| Compound | Symmetry | Functional | Result |
|---|---|---|---|
| Li3Tl3CaI8 | R-3m | ML-r²SCAN+rVV10 | electron mass (in the ab plane) 0.50 m_e |
| Ca8TiNb4Ru3O26 | Pmm2, No. 25 | ML-DFT-r2SCAN | Young's modulus 231 GPa |
| Cu2AsTe4 | P-42m | ML-r²SCAN+rVV10 | states at Fermi level 0.588 per eV per atom |
| SnGe2Si | I-42d, No. 122 | ML-r²SCAN+rVV10 | volume 24.4 Å³ per atom |
| brownmillerite-type Sr2MnGaO5 | - | ML-r²SCAN+U | estimated least direct gap 1.44 eV |
| Sr10La3Mg2Cu10 | P4/nmm, No. 129 | ML-DFT-r2SCAN | reflectance (dip in reflectance) 41.4 % |
| R-3m KYS2(0001) on C2/c CaGa4O7(100) | - | ML-r²SCAN+rVV10 | interface dipole -3.06 eV |
| K2MgHf2Se6 | C2/m | ML-r²SCAN+rVV10 shifted to the HSE06 gap | birefringence at 589 nm 0.43 |